ML-r2SCAN predicts that tetragonal Hf2RhFe9 (space group P4/mmm) has a small-sphere absorption in water over the 400–700 nm range of 12.9 μm²/μm³.
ML-r2SCAN predicts that tetragonal MnSi4P5 (space group P4/mmm) has a small-sphere absorption in water over the 400–700 nm range of 6.92 μm²/μm³.
ML-r²SCAN+rVV10 gives monoclinic Hf4AsSe3 (space group P21/m) a small-sphere absorption in water over the 400–700 nm range of 21.0 μm²/μm³.
ML-r2SCAN gives tetragonal AlGa3Ni5Ir4 (space group I4/m) a small-sphere absorption in water over the 400–700 nm range of 15.9 μm²/μm³.
ML-r2SCAN predicts that monoclinic Zn6InCuAg (space group C2/m) has a small-sphere absorption in water over the 400–700 nm range of 8.01 μm²/μm³.
ML-r2SCAN gives tetragonal Hf3MgCo4Au4 (space group I4mm) a small-sphere absorption in water over the 400–700 nm range of 11.8 μm²/μm³.
ML-r²SCAN+rVV10 gives orthorhombic BeAg3Br6 (space group Cmmm) a small-sphere absorption in water over the 400–700 nm range of 3.82 μm²/μm³.
ML-r2SCAN gives monoclinic Sr5Bi4 (space group C2/m) a small-sphere absorption in water over the 400–700 nm range of 8.93 μm²/μm³.
ML-r2SCAN predicts that orthorhombic Zr5Rh6Zn (space group Immm) has a small-sphere absorption in water over the 400–700 nm range of 12.9 μm²/μm³.
ML-r2SCAN predicts that rhombohedral CaThPd6B (space group R3m) has a small-sphere absorption in water over the 400–700 nm range of 14.3 μm²/μm³.
ML-r2SCAN predicts that hexagonal VRhSn (space group P63/mmc) has a small-sphere absorption in water over the 400–700 nm range of 14.1 μm²/μm³.
ML-r2SCAN predicts that cubic CaCuAgZn (space group F-43m) has a small-sphere absorption in water over the 400–700 nm range of 35.4 μm²/μm³.